Si(110) contacted by Ti₂Ga, with Ba segregated at the interface; ML-r2SCAN with HSE06 band edges (remark: this method failed a lab check); n-type SBH: 0.2 eV
monoclinic MnAgRbCl₄ [P2₁/m]; ML-r2SCAN+U+rVV10; effective hole mass: 3.2 m_e
25Sc₂O₃–44.4ZrO₂–13.9Y₂O₃–16.7HfO₂ glass (mol%); ML-r2SCAN+rVV10 (remark: a learned potential made the glass); Young's modulus: 136 GPa
junction between K₀.₅Na₀.₅TaO₃ and BaZrO₃, strained to SrTiO₃ (001); an ML model of a dielectric-dependent hybrid + SOC (remark: this method failed a lab check); conduction band offset Ec(BaZrO₃) − Ec(K₀.₅Na₀.₅TaO₃): 1.2 eV
monolayer PtSe₂ on a Ru(0001) electrode; ML-r2SCAN+rVV10; unrelaxed work of separation W_sep: 1.9 J m⁻²
Os(0001) on a Cu₂O(111) substrate; ML-r2SCAN+rVV10 with HSE06 band edges; n-type SBH: 1.1 eV
51SrO–49ZrO₂ glass (mol%); ML-r2SCAN+rVV10 (remark: a learned potential made the glass); mass density (ρ): 4.8 g/cm^3
HfO₂ with a crystalline Tl₃WN₄ overlayer; ML-r2SCAN (remark: a learned potential made the glass); unrelaxed work of separation: 1.2 J m⁻²
amorphous Ti61La21Al10Ta8 oxide; ML-r2SCAN+rVV10 (remark: a learned potential made the glass); Young's modulus: 111 GPa
monoclinic Sn₂InBi₃Se₈ [C2/m], temperature: 300; ML-r2SCAN+rVV10; isotopically pure average lattice thermal conductivity at 300 K (r2SCAN, BTE): 1.0 W/(m K)
junction between GaAs₀.₂₅Sb₀.₇₅ and In₀.₈₇₅Ga₀.₁₂₅P, strained to AlAs (001); ML-HSE06 + SOC (remark: this method failed a lab check); valence band offset Ev(GaAs₀.₂₅Sb₀.₇₅) − Ev(In₀.₈₇₅Ga₀.₁₂₅P): 1.2 eV
amorphous SiO₂–HfO₂ dielectric stack incorporating an interlayer of neodymium oxide; ML-r2SCAN (remark: a learned potential made the glass; this method failed a lab check; the HfO2 is largely crystalline); threshold voltage shift ΔVth: -0.57 V
monoclinic GdAc₃H₁₂ [P2₁/c], (110) slab, from the bulk band edges; ML-r2SCAN; ionisation energy: 4.6 eV
rhombohedral ReCr₂NiO₆ [R-3]; ML-r2SCAN+U and HSE06; high-frequency dielectric constant: 5.7
orthorhombic Ga₂CdSe₄ [Fddd]; ML-r2SCAN; effective hole mass: 0.9 m_e
trigonal KCsCl₄O₁₂ [P-31m], K monovacancy; ML-r2SCAN with HSE06 band edges (remark: further charges may be stable); trap level Et − Ev (+/0): 0.8 eV